Surrogate-model predictions for possibly hypothetical materials.

At the ML model of a dielectric-dependent hybrid + spin-orbit coupling level, the La0.5Bi0.5Al0.75In0.25O3/SrZrO3 heterojunction grown on Sr0.5Pb0.5SnO3(001) (remark: this method failed a lab check) shows a ΔEv (La0.5Bi0.5Al0.75In0.25O3 relative to SrZrO3) of 0.73 eV.

At the ML model of a dielectric-dependent hybrid + spin-orbit coupling level, the SrZr0.5Ti0.5O3/SrZrO3 heterojunction grown on Y0.5Bi0.5Sc0.25Lu0.75O3(001) (remark: this method failed a lab check) shows a ΔEv (SrZr0.5Ti0.5O3 relative to SrZrO3) of 0.38 eV.

According to an ML model of a dielectric-dependent hybrid + spin-orbit coupling, the BaSnO3/Ca0.5Pb0.5Sn0.75Ge0.25O3 heterojunction grown on SrGeO3(001) (remark: this method failed a lab check) has a ΔEv (BaSnO3 relative to Ca0.5Pb0.5Sn0.75Ge0.25O3) of -1.52 eV.

According to an ML model of a dielectric-dependent hybrid + spin-orbit coupling, the KTaO3/PbZr0.5Ti0.5O3 heterojunction grown on PbZr0.5Sn0.5O3(001) (remark: this method failed a lab check) has a ΔEv (KTaO3 relative to PbZr0.5Ti0.5O3) of -0.74 eV.

At the ML model of a dielectric-dependent hybrid + spin-orbit coupling level, the SrZrO3/LaIn0.25Y0.75O3 heterojunction grown on BaSnO3(001) (remark: this method failed a lab check) shows a ΔEv (SrZrO3 relative to LaIn0.25Y0.75O3) of -0.46 eV.

According to an ML model of a dielectric-dependent hybrid + spin-orbit coupling, the β-Al1.5In0.25Ga0.25O3/β-(Al0.625Ga0.375)2O3 heterojunction grown on β-AlGaO3(010) (remark: this method failed a lab check) has a ΔEv (β-Al1.5In0.25Ga0.25O3 relative to β-Al1.25Ga0.75O3) of -0.13 eV.

According to an ML model of a dielectric-dependent hybrid + spin-orbit coupling, the Ca0.5Pb0.5HfO3/BiLuO3 heterojunction grown on BaSnO3(001) (remark: this method failed a lab check) has a ΔEv (Ca0.5Pb0.5HfO3 relative to BiLuO3) of -0.05 eV.

At the ML model of a dielectric-dependent hybrid + spin-orbit coupling level, PbTiO3/KSbO3 on LSAT(001) (remark: this method failed a lab check) shows a ΔEv (PbTiO3 relative to KSbO3) of 1.73 eV.

At the ML model of a dielectric-dependent hybrid + spin-orbit coupling level, the LaGa0.25Sc0.75O3/BiScO3 heterojunction grown on GdScO3(001) (remark: this method failed a lab check) shows a ΔEv (LaGa0.25Sc0.75O3 relative to BiScO3) of -0.95 eV.

According to an ML model of a dielectric-dependent hybrid + spin-orbit coupling, the β-Al0.75In0.25GaO3/β-Al1.25In0.5Ga0.25O3 heterojunction grown on β-In0.25Ga1.75O3(010) (remark: this method failed a lab check) has a ΔEv (β-Al0.75In0.25GaO3 relative to β-Al1.25In0.5Ga0.25O3) of 0.18 eV.

According to an ML model of a dielectric-dependent hybrid + spin-orbit coupling, SrGeO3/NaSbO3 on AgNbO3(001) (remark: this method failed a lab check) has a ΔEv (SrGeO3 relative to NaSbO3) of 0.90 eV.

At the ML model of a dielectric-dependent hybrid + spin-orbit coupling level, the β-(In0.125Ga0.875)2O3/β-Al0.5In0.5GaO3 heterojunction grown on β-Al0.25Ga1.75O3(010) (remark: this method failed a lab check) shows a ΔEv (β-In0.25Ga1.75O3 relative to β-Al0.5In0.5GaO3) of -0.25 eV.

According to an ML model of a dielectric-dependent hybrid + spin-orbit coupling, YScO3/Sr0.5Pb0.5Sn0.5Ti0.5O3 on PrInO3(001) (remark: this method failed a lab check) has a ΔEv (YScO3 relative to Sr0.5Pb0.5Sn0.5Ti0.5O3) of -0.57 eV.

According to an ML model of a dielectric-dependent hybrid + spin-orbit coupling, the Ba0.5Sr0.5TiO3/LaScO3 heterojunction grown on BiAlO3(001) (remark: this method failed a lab check) has a ΔEv (Ba0.5Sr0.5TiO3 relative to LaScO3) of 0.11 eV.

According to an ML model of a dielectric-dependent hybrid + spin-orbit coupling, the LaScO3/LaYO3 heterojunction grown on SrTiO3(001) (remark: this method failed a lab check) has a ΔEv (LaScO3 relative to LaYO3) of 0.07 eV.

At the ML model of a dielectric-dependent hybrid + spin-orbit coupling level, the β-(Al0.75In0.25)2O3/β-(Al0.375Ga0.625)2O3 heterojunction grown on β-Al0.75In0.25GaO3(001) (remark: this method failed a lab check) shows a ΔEv (β-Al1.5In0.5O3 relative to β-Al0.75Ga1.25O3) of -0.21 eV.

At the ML model of a dielectric-dependent hybrid + spin-orbit coupling level, the Ba0.5Ca0.5Zr0.75Ge0.25O3/Ba0.5Ca0.5Hf0.75Ge0.25O3 heterojunction grown on LaAlO3(001) (remark: this method failed a lab check) shows a ΔEv (Ba0.5Ca0.5Zr0.75Ge0.25O3 relative to Ba0.5Ca0.5Hf0.75Ge0.25O3) of 0.03 eV.

At the ML model of a dielectric-dependent hybrid + spin-orbit coupling level, the β-AlIn0.5Ga0.5O3/β-(Al0.75Ga0.25)2O3 heterojunction grown on β-Ga2O3(010) (remark: this method failed a lab check) shows a ΔEv (β-AlIn0.5Ga0.5O3 relative to β-Al1.5Ga0.5O3) of 0.08 eV.

At the ML model of a dielectric-dependent hybrid + spin-orbit coupling level, β-Al0.5Ga1.5O3/β-In0.5Ga1.5O3 on β-AlGaO3(010) (remark: this method failed a lab check) shows a ΔEv (β-Al0.5Ga1.5O3 relative to β-In0.5Ga1.5O3) of -0.05 eV.

At the ML model of a dielectric-dependent hybrid + spin-orbit coupling level, the CaHfO3/NaNbO3 heterojunction grown on La0.5Y0.5ScO3(001) (remark: this method failed a lab check) shows a ΔEv (CaHfO3 relative to NaNbO3) of -0.52 eV.

At the ML model of a dielectric-dependent hybrid + spin-orbit coupling level, the β-(In0.125Ga0.875)2O3/β-AlGaO3 heterojunction grown on β-Ga2O3(010) (remark: this method failed a lab check) shows a ΔEv (β-In0.25Ga1.75O3 relative to β-AlGaO3) of -0.04 eV.

At the ML model of a dielectric-dependent hybrid + spin-orbit coupling level, the β-Al0.5In0.25Ga1.25O3/β-(Al0.625Ga0.375)2O3 heterojunction grown on β-Al0.5Ga1.5O3(−201) (remark: this method failed a lab check) shows a ΔEv (β-Al0.5In0.25Ga1.25O3 relative to β-Al1.25Ga0.75O3) of 0.49 eV.

At the ML model of a dielectric-dependent hybrid + spin-orbit coupling level, the Ba0.5Pb0.5SnO3/SrSnO3 heterojunction grown on Ba0.5Pb0.5SnO3(001) (remark: this method failed a lab check) shows a ΔEv (Ba0.5Pb0.5SnO3 relative to SrSnO3) of 0.52 eV.

At the ML model of a dielectric-dependent hybrid + spin-orbit coupling level, SrTiO3/AgTaO3 on SrTiO3(001) (remark: this method failed a lab check) shows a ΔEv (SrTiO3 relative to AgTaO3) of -0.30 eV.

According to an ML model of a dielectric-dependent hybrid + spin-orbit coupling, SrTiO3/CaSnO3 on BiScO3(001) (remark: this method failed a lab check) has a ΔEv (SrTiO3 relative to CaSnO3) of 1.11 eV.

At the ML model of a dielectric-dependent hybrid + spin-orbit coupling level, the K0.5Ag0.5Ta0.5Nb0.5O3/K0.5Na0.5Ta0.5Nb0.5O3 heterojunction grown on KNbO3(001) (remark: this method failed a lab check) shows a ΔEv (K0.5Ag0.5Ta0.5Nb0.5O3 relative to K0.5Na0.5Ta0.5Nb0.5O3) of 0.24 eV.

At the ML model of a dielectric-dependent hybrid + spin-orbit coupling level, β-AlGaO3/β-Al1.5Ga0.5O3 on β-Al1.5In0.5O3(001) (remark: this method failed a lab check) shows a ΔEv (β-AlGaO3 relative to β-Al1.5Ga0.5O3) of 0.18 eV.

At the ML model of a dielectric-dependent hybrid + spin-orbit coupling level, the KSbO3/KTaO3 heterojunction grown on LaGaO3(001) (remark: this method failed a lab check) shows a ΔEv (KSbO3 relative to KTaO3) of -0.15 eV.

According to an ML model of a dielectric-dependent hybrid + spin-orbit coupling, the CaZr0.5Sn0.5O3/SrSn0.25Ti0.75O3 heterojunction grown on Sr0.5Ca0.5Zr0.25Ti0.75O3(001) (remark: this method failed a lab check) has a ΔEv (CaZr0.5Sn0.5O3 relative to SrSn0.25Ti0.75O3) of -0.69 eV.

At the ML model of a dielectric-dependent hybrid + spin-orbit coupling level, SrZrO3/YScO3 on Ba0.5Pb0.5TiO3(001) (remark: this method failed a lab check) shows a ΔEv (SrZrO3 relative to YScO3) of -0.61 eV.

According to an ML model of a dielectric-dependent hybrid + spin-orbit coupling, the β-(Al0.375Ga0.625)2O3/β-Al1.25In0.25Ga0.5O3 heterojunction grown on β-In0.25Ga1.75O3(010) (remark: this method failed a lab check) has a ΔEv (β-Al0.75Ga1.25O3 relative to β-Al1.25In0.25Ga0.5O3) of 0.17 eV.

At the ML model of a dielectric-dependent hybrid + spin-orbit coupling level, the β-Al0.5In0.5GaO3/β-(Al0.125Ga0.875)2O3 heterojunction grown on β-Al0.75In0.25GaO3(010) (remark: this method failed a lab check) shows a ΔEv (β-Al0.5In0.5GaO3 relative to β-Al0.25Ga1.75O3) of 0.19 eV.